1. β-(In0.125Ga0.875)2O3/β-(In0.25Ga0.75)2O3 heterostructure, coherently strained to (001)-oriented β-Ga2O3: an ML model of a dielectric-dependent hybrid + SOC (remark: this method failed a lab check) electron barrier from the first layer into the second -0.18 eV
2. β-Al1.5Ga0.5O3/β-AlGaO3 on β-Ga2O3(001): an ML model of a dielectric-dependent hybrid + SOC (remark: this method failed a lab check) electron barrier from the first layer into the second -0.37 eV